Machine-learning estimates, not calculations

According to surrogate HSE06, the first-neighbour pair formed by the Be-on-Hf substitution and a single F atom replacing O in HfZrO4 (space group Pc) (an ordered alloy) has a complex binding energy, Be_Hf(-2) + F_O(-1) → Be_Hf–F_O(-3) of 0.53 eV.
According to ML-HSE06, the Cu_C-H_i pair in 4H-SiC (space group P63mc) has a complex binding energy, Cu_C(-2) + H_i(+1) → Cu_C–H_i(-1) of 2.54 eV.
According to ML-HSE06, a complex of F replacing an O atom and O substituting for Al in α-Al2O3 has an energy gain upon F_O(+1) + O_Al(-1) → F_O–O_Al(0) of 1.73 eV.
At the ML-predicted HSE06 level, Be at a site normally held by Si as a nearest neighbour of an extra H atom between lattice sites in silicon shows a binding energy of the -1 complex of 1.59 eV.
According to estimated HSE06, W replacing a Hf atom paired with Zr at a Hf site in polar orthorhombic HfO2 has a fixed-charge binding energy for W_Hf(+1) + Zr_Hf(0) → W_Hf–Zr_Hf(+1) of 0.03 eV.
At the ML-predicted HSE06 level, lanthanum replacing a germanium atom beside a Cl_O substitution in alpha-quartz GeO2 (space group P3121) shows a complex binding energy, Cl_O(+1) + La_Ge(+1) → Cl_O–La_Ge(+2) of 0.71 eV.